Estimates for ideal, clean interfaces

Calculations on the MgPd(100) [Pm-3m]/YNiSb(100) [F-43m] interface with estimated r2SCAN+rVV10 (remark: this method failed a lab check: work of separation) yield a work of separation per unit area of 2.5 J/m^2.

Calculations on the Ti3O(0001) [P-31c]/ZrSiSe(001) [P4/nmm] interface with estimated r2SCAN+rVV10 yield a work of separation per unit area of 2.7 J/m^2.

With estimated r2SCAN+rVV10, we obtain for NiGe(111) (MnP type) covered by Zr(0001) (remark: this method has passed no lab check, and failed one on pairs that react) an interface separation energy of 3.7 J/m^2.

Calculations on P21/m ZrTe3(001) on I41/amd YPO4(110) with estimated r2SCAN+rVV10 (remark: this method failed a lab check: work of separation) yield a work of separation per unit area of 0.3 J/m^2.

With estimated r2SCAN+rVV10, we obtain for W2C(111) (ζ-Fe2N type) covered by La(001) (remark: this method has passed no lab check, and failed one on pairs that react) an interface separation energy of 3.1 J/m^2.

With estimated r2SCAN+rVV10, we obtain for the W5Si3(100) [I4/mcm]/NaH(100) [Fm-3m] interface (remark: this method failed a lab check: work of separation) a work of separation per unit area of 1.6 J/m^2.

Calculations on P-3m1 MgO2H2(0001) on F-43m GaSb(111)A with estimated r2SCAN+rVV10 yield a work of separation per unit area of 0.3 J/m^2.

With estimated r2SCAN+rVV10, we obtain for Be(0001) on MoC(10−11) (tungsten carbide structure) (remark: this method has passed no lab check, and failed one on pairs that react) an interface separation energy of 4 J/m^2.